Calculated results with some random noise added

We ran approximate HSE06 on a complex of substitutional Sc on the Hf sublattice and Y at a Zr site in HfZrO4 [Pc] (an ordered alloy) (remark: the host may rearrange around Sc_Hf–Y_Zr(+1)) and found that its thermodynamic +1/0 level above the valence band is 0.39 eV. We ran approximate HSE06 on a complex of La substituting for Hf and one Li atom in an interstitial position at nearest-neighbour separation in monoclinic HfO2 and found that its ε(+2/+1) − E_V is 0.39 eV. We ran approximate HSE06 on the F_i-H_i pair in InGaZnO4 [P2/m] (an ordered alloy) and found that its E(+1/0) − E_VBM is 0.81 eV. We ran approximate HSE06 on H at an interstitial site next to the N_O substitutional defect in sinoite (Si2N2O) and found that its transition level above valence band (+1/0) is -0.18 eV. We ran approximate HSE06 on a nearest-neighbor pair of a copper atom occupying a zinc site and aluminum at a zinc site in wurtzite ZnO [P63mc] and found that its transition level above valence band (+1/0) is 2.64 eV. When the Ga_Zr-N_O pair in monoclinic ZrO2 is calculated with approximate HSE06, the E(+3/+2) − E_VBM is 1.4 eV. When the Cl_O substitutional defect adjacent to N on the O sublattice in α-Al2O3 [R-3c] is calculated with approximate HSE06 (remark: Cl_O–N_O(+4) may not be converged; the host may rearrange around Cl_O–N_O(+4)), the (+4/+2) level measured from the valence band maximum is 0.89 eV. When a C interstitial beside Zn in place of one Si atom in diamond cubic Si [Fd-3m] is calculated with approximate HSE06 (remark: Zn_Si–C_i(0) can rearrange into a lower defect; Zn_Si–C_i(0) has rearranged away from the named sites; the host may rearrange around Zn_Si–C_i(0); Zn_Si–C_i can rearrange into a lower defect), the thermodynamic charge transition level (0/-1) from the valence band is 1.13 eV. When the N_O-V_Y pair in cubic Y2O3 [Ia-3] is calculated with approximate HSE06, the (+4/+2) level measured from the valence band maximum is 1.02 eV. When B on the Si site paired with B replacing a Si atom in 4H-SiC [P63mc] is calculated with approximate HSE06, the 0/-1 level, VBM-referenced is 1.26 eV. We ran approximate HSE06 on N on O's site next to Zn on Ga's site in β-Ga2O3 [C2/m] and found that its ε(+3/+2) − E_V is 1.48 eV. We ran approximate HSE06 on a missing N atom in beta-Si3N4 [P63/m] and found that its thermodynamic +1/0 level above the valence band is 3.51 eV. When a vacant Si site beside an As atom occupying a Si site in α-quartz SiO2 is calculated with approximate HSE06 (remark: As_Si–v_Si(-1) has rearranged away from the named sites; the host may rearrange around As_Si–v_Si(-1); As_Si–v_Si(-3) may not be converged), the E(-1/-3) − E_VBM is 4.89 eV. We ran approximate HSE06 on Be substituting for C immediately neighbouring Sn on the C sublattice in diamond (C) and found that its E(+1/0) − E_VBM is 0.03 eV. When the nearest-neighbour configuration of La substituting for Ca and the V_F defect in fluorite CaF2 is calculated with approximate HSE06, the E(+1/0) − E_VBM is 7.53 eV. When one N atom in an interstitial position next to Sc at a site normally held by Al in wurtzite AlN is calculated with approximate HSE06, the transition level above valence band (-1/-3) is 4.64 eV. We ran approximate HSE06 on a missing oxygen atom in rhombohedral LaAlO3 and found that its ε(+2/+1) referenced to the valence band edge is 3.28 eV.